| Crystal | Symmetry | Case | Theory | Remark | Result |
|---|---|---|---|---|---|
| BeFeSiMo2O10 | C2/c | - | ML-HSE | - | estimated band gap 1.9 eV |
| Ca6Au2Pb9 | Fmmm | neutral calcium monovacancy (V_{Ca}), Ca-rich conditions | ML-r²SCAN | - | formation energy 2.1 eV |
| Hf3Ni2Ge4 | C2/m | - | ML-r²SCAN | - | estimated band gap 0.0 eV |
| scandium (Sc) | R-3m | (01-12) surface | ML-r2SCAN+D4 | - | work function 3.4 eV |
| GaP(110)–Y interface | - | - | ML-r²SCAN | - | interface energy -3.2 J/m² |
| Bi15MoAs8S12 | P3m1 | - | ML-r²SCAN | - | mean linear thermal expansion at 300 K 14 ppm/K |
| Rb6HfTh2Te9O36 | P-1 | - | ML-r²SCAN | - | hole mass 8 m_e |
| ZnAl2SiN4 | I-42m | - | ML-r2SCANh | - | electronic permittivity 4.4 |
| AcPtPb | P-62m | - | ML-GGA-PBEsol | - | formation energy -0.9 eV per atom |
| Tb2AgZn | P4/mmm | neutral zinc monovacancy (V_{Zn}), Zn-rich conditions | ML-r2SCAN+rVV10 | - | formation energy 1.6 eV |
| SmMoS4Cl | C2/c | neutral chlorine monovacancy (V_{Cl}), Cl-rich conditions | ML-r²SCAN | - | formation energy 3.1 eV |
| I-42m Cu2HgSiTe4(110) on Pnnm RuSb2(010) | - | - | ML-r2SCAN+rVV10 | this method failed a lab check | work of separation 0.9 J/m² |
| Y2MgSnO6 | P21/c | - | ML-r²SCAN | - | shear modulus 84 GPa |
| B4As3P7N3 | P-1 | carbon-on-phosphorus substitution (C_{P}) | an ML model of the study of a defect (r2SCAN, against HSE06's band edges) | further charges may be stable | defect's formation energy in mid-gap, under the growth that favours it 2.0 eV |
| Ca2HgSe2(Se2) | P-1 | - | ML-r2SCAN+U+rVV10 | - | estimated band gap 1.2 eV |
| amorphous Al80Hf15Si5 oxide | - | - | ML-r2SCAN with HSE06's shift | a learned potential made the glass; this method failed a lab check | estimated Tauc gap 6.0 eV |